Machine-learning estimates, not calculations

compound, functional, remark, work of separation W_sep [J/m^2]
Pt(001) on top of V-terminated V₃Si(001) (A15 type), surrogate r2SCAN+rVV10, "this method has passed no lab check, and failed one on pairs that react", 5.93
I4/mcm CuAl₂(211)/Fm3̄m Cu(111) stack, surrogate r2SCAN+rVV10, -, 2.94
Fm3̄m ZrN(100)/P4₂/mnm SnO₂(100) stack, surrogate r2SCAN+rVV10, this method failed a lab check: work of separation, 2.54
R3̄m Y₂C(0001)/I4/mmm NbPd₃(112) stack, surrogate r2SCAN+rVV10, -, 3.19